Machine-learning estimates for real and hypothetical materials (not first-principles results)

Formula; Method; Remark; Predicted gap with tail states [eV]
a-Sn₀.₇₆Ca₀.₂₄O₁.₇₆; ML-DFT (r2SCAN); a learned potential made the glass; 2.8